Rough figures, taken from calculations and perturbed at random

With approximate HSE06, we obtain for Ta on Hf's site next to interstitial H in baddeleyite-type HfO2 a binding energy in the neutral charge state of 2.5 eV.